These calculated values have been blurred a little, so none is exact.

As for an O vacancy complexed with H at an interstitial site in ordered Hf0.5Zr0.5O2 (Pc, monoclinic, an ordered alloy) (remark: the atom fills the vacancy), the metastable ε(2+/+) − Ev with approximate HSE06 comes out at about 0.85 eV.
For interfacial N-site As in the In0.25Ga0.75N/GaN(0001) heterostructure (2.85×10¹⁴ per cm²), approximate r2SCAN gives the band offset shift (In0.25Ga0.75N − GaN) as about -0.1 eV.
The short answer is that the approximate r2SCAN (Ansatz, on a learned potential's structure, coarse mesh) segregation energy normalized by the number of defects for a Σ7(123) rhodium grain boundary with hydrogen segregated to interstitial site 1 and sulfur to interstitial site 3, and with hydrogen replacing the host atom at the large-volume site and phosphorus the one at the small-volume site is -0.5 eV.
Based on approximate r2SCAN+rVV10, the work of interfacial separation for orthorhombic Si2N2O(100)/orthorhombic SnWO4(010) is estimated at about 1.7 J m⁻².
Estimated n-SBH change for the As-on-Si substitution with 1 Ti, 3 Ge and 1 Si neighbours at the a-Ti0.33(Si,Ge)0.67-on-Si0.5Ge0.5 contact (layer 2, site 3, sample 4) (approximate HSE06 (VASP, unrelaxed)): -0.2 eV.
Checked the approximate PBE0 ε(0/3-) − Ev for a Zr vacancy complexed with H at an interstitial site in monoclinic zirconium dioxide (remark: the host may rearrange around v_Zr–H_i(0)) and got 2.28 eV.
At the approximate HSE06 level, the complex binding energy (energy cost of separating the pair) for neutral defects for Al on Zn's site next to Ga on Zn's site in wurtzite ZnO (P63mc) is about -0.74 eV.
Within approximate r2SCAN+rVV10 with HSE06 band edges, the conduction band offset Ec(B4C) − Ec(CeO2) for a film of monoclinic B4C(010) on cubic CeO2(111) comes to about 1.78 eV.
The table lists the approximate HSE06 complex binding energy (energy cost of separating the pair) for Fermi level in the middle of the gap for H at an interstitial site complexed with an O self-interstitial in ferroelectric orthorhombic hafnia as about 0.44 eV.
The entry for a BiOBr/MoTe2 heterobilayer records the approximate r2SCAN+rVV10 with HSE06 band edges conduction band offset Ec(BiOBr) − Ec(MoTe2) as about -0.76 eV.
For the work per unit area to rigidly separate the interface for the Ag(111)/1L MoS2 contact, the approximate r2SCAN+rVV10 value is 0.7 J m⁻².
The short answer is that the approximate r2SCAN segregation energy from bulk In0.5Al0.5As for substitutional Si on the Al, Ga or In site at the In0.5Al0.5As/In0.5Ga0.5As(001) heterointerface (0.72×10¹⁴ per cm²) is about -0.25 eV.
Approximate r2SCAN predicts the E(d = 4.5 Å) − E(nearest pair) for q = -1 (lowest found) for In incorporated on the Ga sublattice complexed with Mg incorporated on the Ga sublattice in wurtzite gallium nitride to be about 0.22 eV.
Estimated highest saddle-point energy for solute jumps for Se-vacancy-assisted migration of Se-site S in zinc-blende ZnSe (F-43m, cubic, q=+2) (approximate HSE06): 2.2 eV.
The approximate r2SCAN (VASP, relaxed, force limit: 0.01) data give the n-SBH change for the Se_Si defect coordinated to 2 Ge and 2 Si at site 1 in plane 5 of Si0.5Ge0.5/a-Ti0.50(Si,Ge)0.50 junction sample 2 as -0.60 eV.
The approximate HSE06 + SOC result for the conduction band offset Ec(Al0.375Ga0.625Sb) − Ec(AlSb) of the AlSb/AlGaSb (37.5% Al) interface (substrate: InAs(001)) is about 0.09 eV.
For vanadium migration by the interstitial mechanism in HfO2 (Pca21, polar orthorhombic, charge +5), we find the approximate r2SCAN activation barrier for 3D migration (upper bound) to be 2.81 eV.
